Estimates, from a fitted model

ML-estimated Debye characteristic temperature [K]
K5P3Ge is 232
Ce0.25Tb0.75O3 is 352
KZn6H4PGe2 is 280
EuNiPO is 284
EuFe2Si2 is 365
Sn2Bi8Te15Se is 155
CoDyZn2 is 281
TbTi6Sn4 is 348
Nb3Ni [Pm-3n] is 361
RbLaMnAgBi3 is 136
Er2HfS5 is 298
Zr3Sn4S10 is 237
Sn2Te3 is 134
Mg2CoIr5C2 is 279
Sc2Si9Zn35.85Co0.15C is 353
CdCo4B3 is 533
Ag0.3Na0.7 is 172
CaMn2Si2 is 448
DyCd is 212
Sr2ErIrO6 is 396
Mn1.978Fe0.172Ir5Si2 is 292
RbMg2MnPd2F15 is 309
La6Y3CuSb8 is 231
CoCu3 is 360